ML estimates for possibly hypothetical materials.

| Formula | Symmetry | Theory | Intrinsic resistivity at 300 K [μΩ·cm] |
|---|---|---|---|
| Co₂Sc | Fd3̄m | ML-DFT (PBEsol) | 30 |
| Co₂Ti₂ScYSe₂ | P4mm | ML-r2SCAN meta-GGA | 54 |
| Mn₄B₃ | Pnma | ML-r2SCAN meta-GGA | 75 |
| V₂ScSb | Fm3̄m | ML-r2SCAN meta-GGA | 74 |
| In₃Pt₂NiZr₃ | Cmm2 | ML-PBEsol+SOC | 57 |
| Sc₂GeTe | R3̄m | ML-r2SCAN meta-GGA | 24 |
| Au₁₆Al₁₂Ca₃ | P6₃/mmc | ML-r2SCAN meta-GGA | 30 |
| LaYH₂C₆ | Pmm2 | ML-DFT (PBEsol) | 18 |
| IrMg₄Y₉ | P6₃/mmc | ML-r2SCAN meta-GGA | 194 |
| Ni₉Fe₇ScBa₂Ge₃ | R3̄m | ML-r2SCAN meta-GGA | 47 |
| Hf2Nb12GeO15 | Immm | ML-r2SCAN meta-GGA | 78 |
| Fe2Au | Pnma | ML-r2SCAN meta-GGA | 9 |
| TiSr | Pnma | ML-r2SCAN meta-GGA | 99 |
| In₄Al₆La₃Ge₂ | Amm2 | ML-DFT (PBEsol) | 41 |
| Zn₄Mg₃Li₁₃Ba₂ | P6/mmm | ML-r2SCAN meta-GGA | 38 |
| GaBe₂Hf₃C | Fd3̄m | ML-r2SCAN meta-GGA | 134 |